About these data: all values are estimated by a machine-learned model of the named method and are neither calculated nor measured. Some random noise has been added.

Note that the ML-predicted DFT-HSE06 binding energy (positive if they attract) (between neutral defects) for a defect pair of an Au substitutional on Ti and Cu in an interstitial position in tetragonal strontium titanate (I4/mcm, no. 140) is 2.59 eV.
For a vacancy of O next to As on O's site in monoclinic ZrO2 (P21/c), the binding energy (neutral pair from neutral constituents, positive = bound) at the ML-predicted DFT-HSE06 level of theory is about 3.96 eV.
What does ML-predicted DFT-HSE06 give for the total vacancy-dopant binding energy of a vacancy decorated with four Sn on adjacent substitutional sites in diamond cubic silicon (remark: all defects neutral)? 3.0 eV.
For reference, the ML-predicted DFT-HSE06 binding energy (positive if they attract) (between neutral defects) for Ca replacing Ti next to a Ta interstitial defect in antiferrodistortive strontium titanate is about 4.5 eV.
The table lists the ML-predicted DFT-HSE06 complex binding energy (neutral defects, positive if bound) for a defect pair of vanadium substituting for N and Cd substituting for N in orthorhombic Si2N2O (Cmc21, no. 36) as 1.3 eV.
What does ML-predicted DFT-HSE06 give for the binding energy Eb for neutral defects (energy released on pairing) of an interstitial Au atom next to an interstitial Zr atom in 3C-GaP? 1.8 eV.
For a single Sc interstitial at the boundary between silicon(111) and a film of zirconium monogermanide (remark: an idealized interface), the best-site segregation energy (interface minus semiconductor interior) expected from ML-predicted DFT-r2SCAN is -1.0 eV.
